Machine-learning estimates for known or invented materials

[ML-HSE06+SOC] In0.4375Ga0.5625P0.875Sb0.125/Ge heterostructure, (001) orientation, at the in-plane lattice constant of InP (remark: this method failed a lab check): conduction band offset of Ge with respect to In0.4375Ga0.5625P0.875Sb0.125 = -0.31 eV